Surrogate-model predictions

4H-SiC (P63mc), Au on C's site next to interstitial Mn | surrogate HSE | binding energy Eb (positive if bound) for neutral pair from neutral constituents 2.87 eV
monoclinic ZrO2 (P21/c), Mg on Zr's site next to S on O's site | ML-HSE | binding energy Eb (positive if bound) for Mg_Zr[0] + S_O[+4] ⇌ (Mg_Zr–S_O)[+4] 3.78 eV
wurtzite GaN (P63mc), Fe on Ga's site next to Lu on Ga's site | ML-predicted HSE | binding energy Eb (positive if bound) for Fermi energy at mid-gap 0.06 eV
β-Si3N4 (P63/m), B on Si's site next to Zr on Si's site | ML-estimated HSE | binding energy Eb (positive if bound) for B_Si[0] + Zr_Si[0] ⇌ (B_Si–Zr_Si)[0] 0.45 eV
rhombohedral LaAlO3 (R-3c), (Sr_Al–Li_La) defect complex | ML-HSE | binding energy Eb (positive if bound) for Fermi energy at mid-gap 0.42 eV
rutile GeO2 (P42/mnm), (v_O–Zr_Ge) defect complex | surrogate HSE | binding energy Eb (positive if bound) for Zr_Ge[0] + v_O[+2] ⇌ (Zr_Ge–v_O)[+2] 0.05 eV
B1 MgO, vanadium interstitial next to a Cl interstitial | surrogate HSE (remark: shallow levels aren't counted) | acceptor ionization energy (0/-1) 5.98 eV
α-quartz SiO2 (P3221), Fe on Si's site next to Y on Si's site | estimated HSE (remark: shallow levels aren't counted) | double acceptor level (-1/-2) above Ev 3.8 eV
α-Al2O3, (F_i–Li_Al) defect complex | estimated HSE | binding energy Eb (positive if bound) for Fermi energy at mid-gap -0.47 eV
zinc-blende BAs, H diffusing interstitially, q=+1 | estimated r²SCAN | migration barrier 0.68 eV
Cu2O (Pn-3m), (W_Cu–Ge_Cu) defect complex | ML-HSE (remark: shallow levels aren't counted) | double donor level (+2/+1) below Ec 1.16 eV
monoclinic HfO2 (P21/c), (Se_O–Mg_Hf) defect complex | estimated HSE | binding energy Eb (positive if bound) for Fermi energy at mid-gap 0.82 eV
monoclinic Ga2O3, (Na_i–Ta_Ga) defect complex | ML-predicted HSE | binding energy Eb (positive if bound) for Ta_Ga[0] + Na_i[+1] ⇌ (Ta_Ga–Na_i)[+1] 0.11 eV
HfZrO4 (Pc), (La_Zr–In_Zr) defect complex, ordered alloy structure | surrogate HSE (remark: shallow levels aren't counted) | donor level (+1/0) above Ev 0.56 eV
cubic In2O3, (W_In–Br_O) defect complex | surrogate HSE (remark: shallow levels aren't counted) | triple donor level (+3/+2) above Ev 2.3 eV
TiO2 (I41/amd), P migration by the vacancy mechanism, anatase, on O's site, paired with a vacancy of O, charge -1 | estimated r²SCAN | migration barrier 2.85 eV
diamond cubic Si (Fd-3m), Sb on Si's site next to Se on Si's site | ML-estimated HSE (remark: shallow levels aren't counted) | double donor level (+2/+1) above Ev 0.02 eV
ordered zinc-blende InGaAs2, vacancy-assisted diffusion of substitutional F on As sites, q=+3 | ML-estimated r²SCAN | migration barrier 2.19 eV
wurtzite AlN (P63mc), Si on Al's site next to interstitial Li | estimated HSE | binding energy Eb (positive if bound) for Si_Al[+1] + Li_i[-1] ⇌ (Si_Al–Li_i)[0] 1.42 eV
h-BN (P63/mmc), Fe on B's site next to Y on B's site | estimated HSE (remark: shallow levels aren't counted) | double donor level (+2/+1) above Ev 0.02 eV
zinc-blende InP (F-43m), Ta on In's site next to Ti on In's site | ML-estimated HSE | binding energy Eb (positive if bound) for neutral pair from neutral constituents 0.13 eV
zinc-blende CdTe, vacancy-assisted diffusion of substitutional I on Te sites, q=+3 | surrogate r²SCAN | migration barrier 1.27 eV
C (Fd-3m), Ni migration by the vacancy mechanism, diamond-cubic, on C's site, paired with a vacancy of C, charge +1 | ML-estimated HSE | migration barrier 6.84 eV
YF3 (Pnma), Pd migration by the interstitial mechanism, orthorhombic, charge +1 | estimated r²SCAN | migration barrier 1.2 eV
diamond-cubic Ge, (Te_Ge–As_Ge) defect complex | ML-estimated HSE (remark: shallow levels aren't counted) | double donor level (+2/+1) above Ev 0.21 eV
molybdenite (MoS2) (P63/mmc), (Sc_Mo–Nb_Mo) defect complex | ML-predicted HSE | binding energy Eb (positive if bound) for Nb_Mo[-1] + Sc_Mo[-2] ⇌ (Nb_Mo–Sc_Mo)[-3] -0.94 eV
Si2N2O (Cmc21), (Ti_Si–C_O) defect complex | estimated HSE (remark: shallow levels aren't counted) | acceptor ionization energy (0/-1) 2.7 eV
zircon-type ZrSiO4, C diffusing interstitially, q=+4 | ML-predicted HSE | migration barrier 1.16 eV
wurtzite ZnO (P63mc), Zn on O's site next to Zr on Zn's site | ML-estimated HSE | binding energy Eb (positive if bound) for Zn_O[+2] + Zr_Zn[+2] ⇌ (Zn_O–Zr_Zn)[+4] -1.44 eV
zinc-blende GaAs (F-43m), Sr on Ga's site next to interstitial C | ML-estimated HSE | binding energy Eb (positive if bound) for Sr_Ga[0] + C_i[+1] ⇌ (Sr_Ga–C_i)[+1] 1.1 eV
hexagonal La2O3, (Y_La–C_La) defect complex | surrogate HSE (remark: shallow levels aren't counted) | transition level (+1/-3) above Ev 4.05 eV
InGaZnO4 (P2/m), (F_i–Mg_Ga) defect complex, ordered alloy structure | ML-HSE | binding energy Eb (positive if bound) for Mg_Ga[0] + F_i[+1] ⇌ (Mg_Ga–F_i)[+1] 1.01 eV